ML-r²SCAN with HSE06 band edges gives Cr on Zn's site in Ba3ZnNb2O9 in P-3m1 (remark: further charges may be stable) a (-1/0) level relative to the valence band maximum of 3.95 eV.